Machine-learning estimates, not calculations

estimated HSE06 predicts that a complex of As in place of one Hf atom and Cd in place of one Zr atom in Hf0.5Zr0.5O2 in hafnia's polar orthorhombic form, with Hf and Zr in alternate (001) planes has a defect-pair binding energy for As_Hf(+1) + Cd_Zr(-1) → As_Hf–Cd_Zr(0) of 0.6 eV. surrogate HSE06 predicts that chlorine at an interstitial site paired with vanadium at an interstitial site in diamond cubic silicon has a pair binding energy (Cl_i^+1 + vanadium_i^+1 ⇌ (Cl_i-vanadium_i)^+2, positive if bound) of 0.53 eV. ML-HSE06 gives a complex of a K_Al substitution and a copper atom at an interstitial site in sapphire (Al2O3) a binding energy for all-neutral constituents of 9.2 eV. ML-estimated HSE06 gives the 1NN complex of the Zr_i defect with Cu occupying one Zr site in monoclinic ZrO2 in P21/c a Fermi-level-dependent binding energy at mid-gap of 3.99 eV.